Estimates, from a fitted model

ML-estimated bulk modulus [GPa]:
NdReWO8 = 64
Ti3Si0.24Ge0.76C2 (P63/mmc) = 181
Mn0.1918Ti4.96Al0.1842Si2.664 = 140
Ho2GeO5 = 102
LaV0.8Cr0.2O4 = 112
Mn2Cu3O7 = 132
MoN2 = 333
GeRuVSi = 187
Lu2Be13Ag = 112
TbGa2Pd2C = 136
VGa = 145
Ni6GaCoO4 = 181
Sr0.6Ba0.4Pd3Sb0.48 = 95
BaTe3S10 (P-1) = 17.1
Al2Mo3O (P4132) = 222
La2PtPdGe4 = 103
Cs2Ni3S4 = 24.8
CaReH9 = 29.4
Nb2GeOs = 238
GdSb12Ru4 = 102
Cu2O3 = 123
Mn2Co = 131
B6N = 218
Co4Nb1.4Sb0.6O9 = 163
Cs0.95K0.05S = 13.9
Ca0.95Sr0.05H4SO6 = 41.8
Ge0.96Si0.04O2 = 69
Ir0.3Cr0.7O2 = 254
Tl3CeBr6 = 18.2
Tb2WO6 = 153
DyFeGe = 101
Ce2Sc2V2S11 = 67